- tetragonal Sr6B2As3P3 (P4/mmm, #123): ML-r²SCAN strongest infrared line 891 cm-1
- monoclinic CaSnV2O8 (C2/m, #12): ML-r²SCAN strongest infrared line 734 cm-1
- rhombohedral Ti7MnCaSr7O24 (R3m, #160): ML-r2SCAN+U and HSE06 strongest infrared line 141 cm-1
- Fr3Ca3AlSb4 (P63mc): ML-r2SCAN+rVV10 and r2SCAN strongest infrared line 245 cm-1
- monoclinic diphosphorus trisulfide (C2/m, #12): ML-r2SCAN+rVV10 and r2SCAN strongest infrared line 269 cm-1
- Pd3CdF6 (P21/c): ML-r2SCAN+U and PBEsol+U strongest infrared line 435 cm-1
- monoclinic RuP2O7 (C2/c, #15): ML-r2SCAN+U and HSE06 strongest infrared line 998 cm-1
- rhombohedral CoMgO2 (R-3m, #166): ML-r2SCAN+U strongest infrared line 388 cm-1
- CaZr(BS3)2 (R-3): ML-r²SCAN strongest infrared line 859 cm-1
- monoclinic Fe10S3O21 (P21/c, #14): ML-r2SCAN+U and HSE06 strongest infrared line 896 cm-1
- tetragonal Ag12Zr3Se8S4 (I-42m, #121): ML-r2SCAN+rVV10 and r2SCAN strongest infrared line 332 cm-1
- monoclinic scandium disilicate (P21/c, #14): ML-r²SCAN strongest infrared line 914 cm-1
- monoclinic BaSnP2O8 (C2/c, #15): ML-r²SCAN strongest infrared line 987 cm-1
- triclinic Bi2Ca7S10 (P1, #1): ML-r²SCAN strongest infrared line 183 cm-1
- hexagonal Ti3Gd2O9 (P63/m, #176): ML-r²SCAN strongest infrared line 544 cm-1
- SrTiGeO5 (C2/c): ML-r²SCAN strongest infrared line 346 cm-1
- BaScCuTe4AsS2 (C2/c): ML-r²SCAN strongest infrared line 254 cm-1
- monoclinic antimony(III) telluride (P21/c, #14): ML-r2SCAN+rVV10 and r2SCAN strongest infrared line 103 cm-1
- monoclinic ZnRa2SbAs (P21/m, #11): ML-r2SCAN+rVV10 and r2SCAN strongest infrared line 203 cm-1
- orthorhombic MgB2C2 (Pnnm, #58): ML-r²SCAN strongest infrared line 1092 cm-1
- trigonal PdBaTeO6 (P312, #149): ML-r²SCAN strongest infrared line 508 cm-1
- AgAlGa2Te2Se2 (C2): ML-r2SCAN+rVV10 and r2SCAN strongest infrared line 325 cm-1
- Sn4OF6 (P212121): ML-r²SCAN strongest infrared line 448 cm-1
- triclinic Ho2Cs3Cl9 (P1, #1): ML-r2SCAN+rVV10 and r2SCAN strongest infrared line 261 cm-1